Estimated by a model fitted to DFT

3C-silicon carbide, vacancy-assisted diffusion of substitutional Mn on C sites, charge state +1 by ML-r²SCAN -> migration barrier 5.52 eV
monoclinic zirconium dioxide, complex of S substituting for O and F substituting for O by ML-estimated HSE06 -> binding energy of the complex (F_O^× + S_O′ → (F_O–S_O)′, energy cost of separating the pair) 0.37 eV
ferroelectric orthorhombic hafnia, complex of Fe at an interstitial site and Zr substituting for Hf by surrogate HSE06 (remark: shallow levels aren't counted) -> charge-state transition level (0/-) referenced to the VBM 5.33 eV
gallium nitride, complex of Co at an interstitial site and C substituting for N by ML-predicted HSE06 -> binding energy of the complex (neutral pair from neutral constituents, energy cost of separating the pair) 3.29 eV
alpha-aluminum oxide [R-3c], complex of H at an interstitial site and Na substituting for Al by ML-estimated HSE06 -> binding energy of the complex (neutral pair from neutral constituents, energy cost of separating the pair) 6.17 eV
alpha-quartz silica, complex of a native Si interstitial and P substituting for Si by ML-HSE06 -> binding energy of the complex (neutral pair from neutral constituents, energy cost of separating the pair) 2.9 eV